Within ML-HSE06+SOC, the NiSe₀.₈₇₅O₀.₁₂₅/MgSe heterojunction (substrate: GaSb(110)) is found to have a predicted bandgap of MgSe of 2.97 eV.
Within ML-HSE06+SOC, the Ga₀.₁₈₇₅Al₀.₈₁₂₅As/AlP₀.₀₆₂₅As₀.₉₃₇₅ heterojunction (substrate: InP(001)) is found to have a predicted bandgap of AlAs₀.₉₃₇₅P₀.₀₆₂₅ of 1.64 eV.
the Cd₀.₅₆₂₅Zn₀.₄₃₇₅Se/Mg₀.₇₅Zn₀.₂₅Se heterojunction (substrate: InP(001)) was studied in ML-HSE06+SOC, where its predicted bandgap of Zn₀.₂₅Mg₀.₇₅Se equals 3.12 eV.
the Al₀.₀₆₂₅In₀.₉₃₇₅P/AlSb₀.₃₁₂₅As₀.₆₈₇₅ heterojunction (substrate: In₀.₆₈₇₅Ga₀.₃₁₂₅P(110)) was studied in ML-HSE06+SOC, where its predicted bandgap of AlAs₀.₆₈₇₅Sb₀.₃₁₂₅ equals 1.38 eV.
the Al₀.₉₃₇₅Ga₀.₀₆₂₅As₀.₂₅P₀.₇₅/Al₀.₆₈₇₅Ga₀.₃₁₂₅As₀.₈₁₂₅Sb₀.₁₈₇₅ heterojunction (substrate: Al₀.₅Ga₀.₅P(001)) was studied in ML-HSE06+SOC, where its predicted bandgap of Al₀.₆₈₇₅Ga₀.₃₁₂₅As₀.₈₁₂₅Sb₀.₁₈₇₅ equals 1.07 eV.
Within ML-HSE06+SOC, the CdTe₀.₄₃₇₅S₀.₅₆₂₅/AlSb₀.₅As₀.₅ heterojunction (substrate: ZnTe(001)) is found to have a predicted bandgap of AlAs₀.₅Sb₀.₅ of 1.46 eV.
the Si/Sn₀.₀₃₁₂₅Ge₀.₉₆₈₇₅ heterojunction (substrate: Si₀.₈₇₅Sn₀.₁₂₅(001)) was studied in ML-HSE06+SOC, where its predicted bandgap of Ge₀.₉₆₈₇₅Sn₀.₀₃₁₂₅ equals 0.530 eV.
Within ML-HSE06+SOC, the Ge/Si₀.₇₅Ge₀.₁₅₆₂₅Sn₀.₀₉₃₇₅ heterojunction (substrate: Si₀.₅Ge₀.₅(001)) is found to have a predicted bandgap of Si₀.₇₅Ge₀.₁₅₆₂₅Sn₀.₀₉₃₇₅ of 0.84 eV.
Within ML-HSE06+SOC, the MgSe/Ga₀.₂₅In₀.₇₅As heterojunction (substrate: InAs(001)) is found to have a predicted bandgap of In₀.₇₅Ga₀.₂₅As of 0.298 eV.
Within ML-HSE06+SOC, the Ga₀.₁₈₇₅Al₀.₈₁₂₅As/Al₀.₁₈₇₅In₀.₈₁₂₅As heterojunction (substrate: GaAs(001)) is found to have a predicted bandgap of In₀.₈₁₂₅Al₀.₁₈₇₅As of 0.80 eV.
CdS0.8125Se0.1875/Hg0.25Mg0.75Se on In0.8125Al0.1875As(001) was studied in ML-HSE06+SOC, where its predicted bandgap of Hg₀.₂₅Mg₀.₇₅Se equals 2.12 eV.
GaAs0.1875Sb0.8125/In0.25Al0.75Sb on InP(110) was studied in ML-HSE06+SOC, where its predicted bandgap of In₀.₂₅Al₀.₇₅Sb equals 0.77 eV.
Within ML-HSE06+SOC, Zn0.4375Cd0.5625S/Cd0.3125Mg0.6875S on GaAs(110) is found to have a predicted bandgap of Cd₀.₃₁₂₅Mg₀.₆₈₇₅S of 3.52 eV.
Within ML-HSE06+SOC, Si0.09375Ge0.90625/AlAs on Al0.6875Ga0.3125As(001) is found to have a predicted bandgap of AlAs of 1.95 eV.
the Ga₀.₅₆₂₅In₀.₄₃₇₅As/In₀.₁₈₇₅Al₀.₈₁₂₅As₀.₇₅Sb₀.₂₅ heterojunction (substrate: InAs(001)) was studied in ML-HSE06+SOC, where its predicted bandgap of In₀.₁₈₇₅Al₀.₈₁₂₅As₀.₇₅Sb₀.₂₅ equals 1.33 eV.
the Al₀.₉₃₇₅In₀.₀₆₂₅As/Zn₀.₁₈₇₅Cd₀.₃₁₂₅Mg₀.₅Se heterojunction (substrate: InP(001)) was studied in ML-HSE06+SOC, where its predicted bandgap of Zn₀.₁₈₇₅Cd₀.₃₁₂₅Mg₀.₅Se equals 2.48 eV.
the GaP/In₀.₁₈₇₅Al₀.₁₈₇₅Ga₀.₆₂₅P heterojunction (substrate: GaAs(001)) was studied in ML-HSE06+SOC, where its predicted bandgap of In₀.₁₈₇₅Al₀.₁₈₇₅Ga₀.₆₂₅P equals 1.89 eV.
Within ML-HSE06+SOC, the GaN/Zn₀.₆₈₇₅Mg₀.₃₁₂₅O heterojunction (substrate: In₀.₁₂₅Ga₀.₈₇₅N(0001)) is found to have a predicted bandgap of Mg₀.₃₁₂₅Zn₀.₆₈₇₅O of 3.38 eV.
Within ML-HSE06+SOC, the Ga₀.₆₈₇₅In₀.₃₁₂₅As/AlSb₀.₃₇₅P₀.₆₂₅ heterojunction (substrate: GaAs(001)) is found to have a predicted bandgap of AlP₀.₆₂₅Sb₀.₃₇₅ of 1.30 eV.
Within ML-HSE06+SOC, the InSb₀.₁₂₅P₀.₈₇₅/AlSb heterojunction (substrate: In₀.₆₂₅Al₀.₃₇₅As(001)) is found to have a predicted bandgap of AlSb of 1.14 eV.
Within ML-HSE06+SOC, the In₀.₇₅Al₀.₁₈₇₅Ga₀.₀₆₂₅As₀.₇₅Sb₀.₂₅/In₀.₄₃₇₅Al₀.₅₆₂₅As₀.₃₁₂₅Sb₀.₆₈₇₅ heterojunction (substrate: GaSb(110)) is found to have a predicted bandgap of In₀.₄₃₇₅Al₀.₅₆₂₅As₀.₃₁₂₅Sb₀.₆₈₇₅ of 1.07 eV.
the In₀.₅Ga₀.₅As₀.₉₃₇₅P₀.₀₆₂₅/Cd₀.₅Zn₀.₅Se heterojunction (substrate: InP(001)) was studied in ML-HSE06+SOC, where its predicted bandgap of Zn₀.₅Cd₀.₅Se equals 1.74 eV.
the MgS/ZnTe₀.₅Se₀.₅ heterojunction (substrate: InP(110)) was studied in ML-HSE06+SOC, where its predicted bandgap of ZnSe₀.₅Te₀.₅ equals 1.87 eV.
Within ML-HSE06+SOC, the GaP₀.₁₂₅As₀.₈₇₅/AlP₀.₁₈₇₅As₀.₈₁₂₅ heterojunction (substrate: ZnS₀.₀₆₂₅Se₀.₉₃₇₅(001)) is found to have a predicted bandgap of AlAs₀.₈₁₂₅P₀.₁₈₇₅ of 1.99 eV.
the In₀.₅Al₀.₃₁₂₅Ga₀.₁₈₇₅P/GaSb₀.₈₁₂₅As₀.₁₈₇₅ heterojunction (substrate: GaAs(001)) was studied in ML-HSE06+SOC, where its predicted bandgap of GaAs₀.₁₈₇₅Sb₀.₈₁₂₅ equals 0.595 eV.
the Ga₀.₂₅In₀.₇₅P/In₀.₁₂₅Al₀.₆₂₅Ga₀.₂₅As heterojunction (substrate: GaAs(001)) was studied in ML-HSE06+SOC, where its predicted bandgap of In₀.₁₂₅Al₀.₆₂₅Ga₀.₂₅As equals 1.88 eV.
Within ML-HSE06+SOC, the Ga₀.₂₅In₀.₇₅As/Al₀.₅₆₂₅Ga₀.₄₃₇₅As₀.₅₆₂₅P₀.₄₃₇₅ heterojunction (substrate: GaAs(001)) is found to have a predicted bandgap of Al₀.₅₆₂₅Ga₀.₄₃₇₅As₀.₅₆₂₅P₀.₄₃₇₅ of 1.88 eV.
Within ML-HSE06+SOC, Si0.84375Ge0.15625/Si0.1875Ge0.8125 on Ge(110) is found to have a predicted bandgap of Si₀.₁₈₇₅Ge₀.₈₁₂₅ of 0.85 eV.
the In₀.₁₈₇₅Ga₀.₈₁₂₅As₀.₃₁₂₅Sb₀.₆₈₇₅/Ga₀.₂₅Al₀.₇₅Sb heterojunction (substrate: GaSb(110)) was studied in ML-HSE06+SOC, where its predicted bandgap of Al₀.₇₅Ga₀.₂₅Sb equals 1.32 eV.
the GaP₀.₀₆₂₅As₀.₉₃₇₅/GaAs heterojunction (substrate: GaAs(110)) was studied in ML-HSE06+SOC, where its predicted bandgap of GaAs equals 1.31 eV.
Within ML-HSE06+SOC, In0.3125Ga0.6875As0.5625P0.4375/GaAs0.9375Sb0.0625 on GaAs(001) is found to have a predicted bandgap of GaAs₀.₉₃₇₅Sb₀.₀₆₂₅ of 1.14 eV.
Within ML-HSE06+SOC, In0.5Ga0.5As0.9375Sb0.0625/Cd0.9375Mg0.0625S0.3125Se0.5625Te0.125 on InP(001) is found to have a predicted bandgap of Cd₀.₉₃₇₅Mg₀.₀₆₂₅S₀.₃₁₂₅Se₀.₅₆₂₅Te₀.₁₂₅ of 1.39 eV.